Within ML-r2SCAN+rVV10, non-crystalline Ti0.69Zr0.31O2 (remark: a learned potential made the glass) is found to have a modulus of elasticity of 130 GPa.

Within ML-r²SCAN, VNi9Al2 in No. 123 is found to have a B_0 of 216 GPa.

The (001) surface of LaRe2Pt10 in P212121 was studied in ML-r²SCAN, where its E_surf equals 1.68 J/m2.

N_{O} in double perovskite Ba2InSbO6 was studied in ML-DD-RSH-CAM (remark: further charges may be stable), where its trap level E_t − E_v (+1/0) equals 2.22 eV.

Al2O3 covered by ZrPt was studied in ML-r²SCAN (remark: a learned potential made the glass), where its unrelaxed interfacial separation energy per unit area equals 2.86 J/m2.

non-crystalline Ti0.82Zr0.12La0.06O1.97 was studied in ML-r2SCAN with HSE06's shift (remark: a learned potential made the glass; this method failed a lab check), where its estimated Tauc-plot optical bandgap equals 4.08 eV.

C11H18Cl3N2NbO2 in No. 2 was studied in ML-r2SCAN+rVV10, where its conduction-band effective mass equals 17.2 m_e.

the In0.25Al0.75As0.3125P0.6875/ZnS0.4375Se0.1875Te0.375 heterojunction, strained to In0.1875Al0.8125P (001) was studied in ML-HSE06 with spin–orbit coupling (remark: this method failed a lab check), where its VBO (In0.25Al0.75As0.3125P0.6875 − ZnS0.4375Se0.1875Te0.375) equals -0.22 eV.

Within ML-r²SCAN, Na10Ge4O13 in No. 2 is found to have an effective hole mass of 18.9 m_e.

KCeNbO5 in No. 15 was studied in ML-r²SCAN, where its conduction-band effective mass equals 48 m_e.

Within ML-r²SCAN, Cs4BaGe3Se9 in No. 1 is found to have a conduction-band effective mass of 1.39 m_e.

BeAl2O4(101) (olivine type) covered by Bi(0001) was studied in ML-r2SCAN+rVV10 with HSE06 band edges, where its Schottky barrier to the conduction band equals 4.97 eV.